Learned estimates of DFT results:

ML-HSE run on AgLi3Se2 (space group No. 72) finished: predicted band gap including spin-orbit coupling = 2.84 eV
ML-r²SCAN run on Ca4GaS (space group No. 123) finished: imaginary dielectric function ε_2 (interband only) at 1 eV = 3.65
ML-r²SCAN run on NiPtZr2 (space group No. 38) (remark: probably metallic, and in good metals electrons carry most of the heat) finished: minimum lattice thermal conductivity = 0.741 W m⁻¹ K⁻¹
ML-r²SCAN run on TiZn4Zr (space group No. 47) finished: second-order elastic constant C13 = 69 GPa
ML-r²SCAN run on FePdPt4 (space group P4/mmm) finished: CIE 1976 lightness = 87.3
ML-r²SCAN run on Fe4GeV3 (space group No. 166) finished: unsigned degree of spin polarisation at E_F = 32.7 %
ML-r²SCAN run on Ga7ThN8 (space group P4/mmm) finished: net magnetization = 0.000 Bohr magnetons per atom
ML-r²SCAN run on O6PaPuRb (space group No. 74) finished: electron DOS effective mass = 6.9 m_0
ML-r²SCAN+rVV10 run on Br2ClCs (space group No. 8) finished: cell volume per atom = 36.4 Å³ per atom
ML-r²SCAN run on LiVWO6 (space group Cm) finished: energy harvesting figure of merit in the optimum orientation = 17.16 GPa
ML-r²SCAN+rVV10 run on CsFrRbSb (space group No. 225) finished: cohesion energy calculated with SO coupling = 1.87 eV atom⁻¹
ML-r²SCAN run on Ag2VNb (space group Fm-3m) finished: transverse contraction ratio = 0.358
ML-r²SCAN+rVV10 run on Be2CaSe3 (space group No. 9) finished: frequency of the uppermost LO branch as q → 0 = 561 cm⁻¹
ML-r²SCAN+rVV10 shifted to the HSE06 gap run on C14H14Br2Ge4Pb (space group No. 13) finished: 589 nm absorption coefficient due to k-conserving transitions = 0.0 per μm
ML-r²SCAN shifted to the HSE06 gap run on ClNb5O18Rb3TbW (space group No. 2) finished: Abbe's number = 23.8
ML-r²SCAN+rVV10 run on LiRbNaSb (space group P-3m1) finished: hole effective mass along the c axis = 7.3 m_0